Surrogate-model predictions

estimated r²SCAN+rVV10 predicts that Pbcm CaNb2O4(010) on Pnma LaInO3(110) has an ideal work of separation of 2.05 J m⁻².
estimated r²SCAN+rVV10 predicts that a film of cubic YbHg(111) on cubic ScS(100) has an ideal work of separation of 1.08 J m⁻².
estimated r²SCAN+rVV10 gives R-3m Bi3Se4(0001) on Im-3m K(110) an ideal work of separation of 1.46 J m⁻².
estimated r²SCAN+rVV10 predicts that a film of cubic ScSe(100) on hexagonal WC(10-11) has an ideal work of separation of 2.82 J m⁻².
estimated r²SCAN+rVV10 gives P63/mmc Ti3Al(0001) on Fm-3m PrH2(110) an ideal work of separation of 2.09 J m⁻².
estimated r²SCAN+rVV10 gives P-4m2 CdZnTe2(100) [zincblende (110)] on P-4m2 HgCdTe2(112) [zincblende (110)] an ideal work of separation of 0.76 J m⁻².
estimated r²SCAN+rVV10 gives I4/mcm V5Si3(100) on I4/mcm Zr2Si(001) an ideal work of separation of 4.4 J m⁻².
estimated r²SCAN+rVV10 gives a film of trirutile ZnSb2O6(101) on half-Heusler LiAlGe(110) an ideal work of separation of 2.16 J m⁻².
estimated r²SCAN+rVV10 predicts that a film of β′-TaRu(101) on monoclinic La2Si2O7(011) (remark: this method failed a lab check: work of separation) has an ideal work of separation of 1.54 J m⁻².
estimated r²SCAN+rVV10 gives a film of hexagonal Ru(10-11) on monoclinic ZrSe3(001) (remark: this method failed a lab check: work of separation) an ideal work of separation of 2.11 J m⁻².
estimated r²SCAN+rVV10 gives P63/mmc Ti(10-10) on I4/mmm NbPd3(112) an ideal work of separation of 4.57 J m⁻².
estimated r²SCAN+rVV10 predicts that a film of tetragonal CoPt(001) on orthorhombic K2PtS2(011) (remark: this method failed a lab check: work of separation) has an ideal work of separation of 1.31 J m⁻².
estimated r²SCAN+rVV10 predicts that Fm-3m Au(100) on Pm-3m TbMg(100) has an ideal work of separation of 3.38 J m⁻².
estimated r²SCAN+rVV10 gives P4/mbm YB4(001) on P4/nmm ZrSiS(001) an ideal work of separation of 1.72 J m⁻².
estimated r²SCAN+rVV10 predicts that a film of hexagonal MnAs(10-11) on tetragonal MoSi2(101) has an ideal work of separation of 2.18 J m⁻².
estimated r²SCAN+rVV10 gives Fd-3m LaRu2(100) on Fddd RuAl2(001) (remark: this method failed a lab check: work of separation) an ideal work of separation of 3.02 J m⁻².
estimated r²SCAN+rVV10 gives a film of marcasite-type NiSb2(010) on tetragonal NbP(101) an ideal work of separation of 1.79 J m⁻².
estimated r²SCAN+rVV10 predicts that a film of cubic InSb(100) on antiperovskite Na3OCl(100) has an ideal work of separation of 1.1 J m⁻².
estimated r²SCAN+rVV10 predicts that a film of cubic ThN(111) on cubic Nb3Sn(111) has an ideal work of separation of 3.01 J m⁻².
estimated r²SCAN+rVV10 predicts that a film of trigonal SiTe2(10-10) on hexagonal ZrNi3(10-10) has an ideal work of separation of 2.71 J m⁻².
estimated r²SCAN+rVV10 gives a film of hexagonal Ti2AlC(0001) on antifluorite K2S(110) (remark: this method failed a lab check: work of separation) an ideal work of separation of 1.25 J m⁻².
estimated r²SCAN+rVV10 gives a film of hexagonal BN(0001) on trigonal Mg4Ta2O9(0001) an ideal work of separation of 0.53 J m⁻².
estimated r²SCAN+rVV10 gives R-3m RbNdSe2(0001) on P2/c YTaO4(010) an ideal work of separation of 0.28 J m⁻².
estimated r²SCAN+rVV10 predicts that a film of orthorhombic SrCaGe(100) on cubic BAs(100) has an ideal work of separation of 1.51 J m⁻².
estimated r²SCAN+rVV10 predicts that CuAu(101) on a Ni2B(101) substrate (remark: this method has passed no lab check, and failed one on pairs that react) has an ideal work of separation of 3.27 J m⁻².
estimated r²SCAN+rVV10 predicts that a film of C15 NdPt2(110) on hexagonal TaB2(0001) has an ideal work of separation of 4.29 J m⁻².
estimated r²SCAN+rVV10 predicts that a film of MoSi2-type OsAl2(101) on rhombohedral KLaTe2(01-12) has an ideal work of separation of 1 J m⁻².
estimated r²SCAN+rVV10 predicts that a film of tetragonal HfH2(101) on rhombohedral PdCoO2(01-12) has an ideal work of separation of 2.87 J m⁻².
estimated r²SCAN+rVV10 gives a film of C15 YPt2(100) on cubic CoAl(110) an ideal work of separation of 3.26 J m⁻².
estimated r²SCAN+rVV10 predicts that P63/mmc C(0001) on R-3m Ba3V2O8(0001) (remark: this method failed a lab check: work of separation) has an ideal work of separation of 0.3 J m⁻².
estimated r²SCAN+rVV10 predicts that a film of monoclinic ZrTe3(001) on rhombohedral LiPb(01-12) has an ideal work of separation of 0.6 J m⁻².
estimated r²SCAN+rVV10 gives a film of cubic TiPtGe(110) on rhombohedral RbDyO2(10-14) an ideal work of separation of 1.49 J m⁻².